Formula, Symmetry, Case, Method, Workfunction [eV]
Y4AcS2, "Cmcm, no. 63", (010) face, ML-r²SCAN+rVV10, 3.00
KRu2O4, "R-3m, no. 166", (0001) face, ML-r2SCAN meta-GGA, 1.69